Surrogate-model predictions

Rh(111) on YF3(001) (β-YF3 structure) / estimated r2SCAN+rVV10 (remark: this method failed a lab check: a work of adhesion's change between two substrates) / work of separation 0.78 J/m²
Cu3PSe4(010) (Pmn2_1)/ZnCl2(100) (Pna2_1) / estimated r2SCAN+rVV10 / work of separation 0.62 J/m²
ScSe(100) (Fm-3m)/CuInTe2(103) (I-42d) / estimated r2SCAN+rVV10 (remark: this method failed a lab check: work of separation) / work of separation 0.89 J/m²
NdCd(100) (Pm-3m)/BiI3(0001) (R-3) / estimated r2SCAN+rVV10 (remark: this method failed a lab check: work of separation) / work of separation 1.41 J/m²
Ac(110) (Fm-3m)/CoGe2(111) (Cmce) / estimated r2SCAN+rVV10 / work of separation 2.68 J/m²
NiAl(110) (Pm-3m)/Au2O3(110) (Fdd2) / estimated r2SCAN+rVV10 (remark: this method failed a lab check: work of separation) / work of separation 5.23 J/m²
NbAs2(001) (C2/m)/Nb2Se(100) (C2/m) / estimated r2SCAN+rVV10 / work of separation 2.73 J/m²
P6/mmm YSi2(10-10) on P63mc MoN(10-10) / estimated r2SCAN+rVV10 / work of separation 2.69 J/m²
TaC(100) (Fm-3m)/Rb2PtS2(011) (Immm) / estimated r2SCAN+rVV10 (remark: this method failed a lab check: work of separation) / work of separation 0.51 J/m²
Bi(01-12) (R-3m)/Zr5Al3C(10-11) (P6_3/mcm) / estimated r2SCAN+rVV10 / work of separation 2.11 J/m²
Im-3m Na(110) on Pbcn W2C(010) / estimated r2SCAN+rVV10 / work of separation 1.88 J/m²
Pm-3m NbIr3(100) on I-4 ZnAl2Se4(100) / estimated r2SCAN+rVV10 (remark: this method failed a lab check: work of separation) / work of separation 2.42 J/m²
ZrAl3(101) (I4/mmm)/KPrTe2(0001) (R-3m) / estimated r2SCAN+rVV10 (remark: this method failed a lab check: work of separation) / work of separation 0.44 J/m²
CdCN2(01-12) (R-3m)/Ag2BaS2(10-11) (P-3m1) / estimated r2SCAN+rVV10 / work of separation 0.58 J/m²
Hf5Al3N(10-11) (P6_3/mcm)/RbLuSe2(10-14) (R-3m) / estimated r2SCAN+rVV10 (remark: this method failed a lab check: work of separation) / work of separation 1.18 J/m²
Ir2Si(001) (Pnma)/CaBr2(110) (Pnnm) / estimated r2SCAN+rVV10 (remark: this method failed a lab check: work of separation) / work of separation 0.47 J/m²